Surrogate-model predictions

Calculations on MgAl2Se4(0001)/CdBr2(0001) with ML-r2SCAN+rVV10 yield a W_sep of 0.23 J/m2.

Calculations on HfRu(100)/ThN(111) with ML-r2SCAN+rVV10 yield a W_sep of 5.04 J/m2.

Calculations on MnIr(112)/Sb2S3(100) with ML-r2SCAN+rVV10 (remark: this method failed a lab check: work of separation) yield a W_sep of 1.98 J/m2.

With ML-r2SCAN+rVV10, we obtain for P4/mmm CuAu(001) on Cmcm La3TaO7(100) (remark: this method failed a lab check: work of separation) a W_sep of 1.24 J/m2.

With ML-r2SCAN+rVV10, we obtain for R3m InSe(0001) on Pnma SrZnO2(001) a W_sep of 0.45 J/m2.

Calculations on Zn(0001) in contact with N-terminated Ti3AlN(001) with ML-r2SCAN+rVV10 (remark: this method has passed no lab check, and failed one on pairs that react) yield a W_sep of 1.93 J/m2.

With ML-r2SCAN+rVV10, we obtain for Pm-3m PbTiO3(100) on R-3m Ba3V2O8(01-12) a W_sep of 1.13 J/m2.

With ML-r2SCAN+rVV10, we obtain for hexagonal YSi2(10-11)/Ir3Si(110) a W_sep of 4.97 J/m2.